ML estimates for materials that may not exist.

Y₂CrNi₆GeRh in P3̄m1
functional: ML-r2SCAN
sunlight absorbed by an opaque piece: 38.1 %

La₂Tb₄Mg₂AlCo₂ in P31m
functional: ML-r2SCAN
sunlight absorbed by an opaque piece: 40.1 %

VPd₆Zn in P4/mmm
functional: ML-r2SCAN
sunlight absorbed by an opaque piece: 32.9 %

SrTa₂ in Fd3̄m
functional: ML-r2SCAN
sunlight absorbed by an opaque piece: 39.1 %

Zr₁₀Ti₂Ga₃Ru₃ in P4/mmm
functional: ML-r2SCAN
sunlight absorbed by an opaque piece: 41.2 %

Pt6Cu5Si in C2/m
functional: ML-r2SCAN
sunlight absorbed by an opaque piece: 34.6 %

SmErAl₄Pt₃ in P6/mmm
functional: ML-r2SCAN
sunlight absorbed by an opaque piece: 40.2 %

Sc₇Au₂S₂ in Imm2
functional: ML-r2SCAN+rVV10
sunlight absorbed by an opaque piece: 49.4 %

Ca₃Mg₇Pd₄ in C2/m
functional: ML-r2SCAN
sunlight absorbed by an opaque piece: 22.3 %

Sr₃Pd₈Bi in R3m
functional: ML-r2SCAN
sunlight absorbed by an opaque piece: 43.7 %

Mn₃P in Pm3̄n
functional: ML-r2SCAN
sunlight absorbed by an opaque piece: 43.7 %

ZrMoN in P3m1
functional: ML-r2SCAN
sunlight absorbed by an opaque piece: 45.6 %

BaNbIn7Ag5Rh in Imm2
functional: ML-r2SCAN
sunlight absorbed by an opaque piece: 35.8 %

Sr₂MgZn₃Ga₄ in I4̄m2
functional: ML-r2SCAN
sunlight absorbed by an opaque piece: 37.2 %

YMg11In2 in R-3m
functional: ML-r2SCAN
sunlight absorbed by an opaque piece: 22.3 %

TmNiMg in P6̄2m
functional: ML-r2SCAN
sunlight absorbed by an opaque piece: 34.3 %

Sc3Ni2Mn in P4/mmm
functional: ML-r2SCAN
sunlight absorbed by an opaque piece: 42.6 %

Y2Ho2MoRuRh2 in P4mm
functional: ML-r2SCAN
sunlight absorbed by an opaque piece: 41.0 %

Y₂Ge₇IrRh in Immm
functional: ML-r2SCAN
sunlight absorbed by an opaque piece: 44.3 %

MnRh₃B₂ in P6₃/mmc
functional: ML-r2SCAN
sunlight absorbed by an opaque piece: 41.8 %

Y₂MnZn in P4̄m2
functional: ML-r2SCAN+rVV10
sunlight absorbed by an opaque piece: 45.6 %

Ti₄Sr₄Ge₇ in I4/mmm
functional: ML-r2SCAN
sunlight absorbed by an opaque piece: 53.1 %

CaNpB₂₄ in Fd3̄m
functional: ML-r2SCAN
sunlight absorbed by an opaque piece: 61.3 %

Ac₃SrGa₃ in P6₃/mmc
functional: ML-r2SCAN
sunlight absorbed by an opaque piece: 42.3 %

CeMgIn₂ in Fm3̄m
functional: ML-r2SCAN
sunlight absorbed by an opaque piece: 37.5 %

Zr6IrGa2 in P-62m
functional: ML-r2SCAN
sunlight absorbed by an opaque piece: 42.3 %

Y₆NAl₂ in P6̄2m
functional: ML-r2SCAN
sunlight absorbed by an opaque piece: 50.2 %

LaMg₂Zn₂Sb₂ in R3̄m
functional: ML-r2SCAN
sunlight absorbed by an opaque piece: 49.3 %

PrCuSi in P6₃/mmc
functional: ML-r2SCAN
sunlight absorbed by an opaque piece: 49.8 %

La₂Pd₃P₄Si in P4̄m2
functional: ML-r2SCAN
sunlight absorbed by an opaque piece: 46.2 %

Hf₃YCN in P3̄m1
functional: ML-r2SCAN
sunlight absorbed by an opaque piece: 50.3 %

NbMoC in P3m1
functional: ML-r2SCAN
sunlight absorbed by an opaque piece: 41.9 %